ML-r2SCAN+rVV10 gives rhombohedral Ag4Mn3Te8 (space group R-3m) a shear modulus of elasticity of 13.0 GPa.
ML-r²SCAN gives monoclinic Ca2Be3Al6C7 (space group Cm) a shear modulus of elasticity of 126 GPa.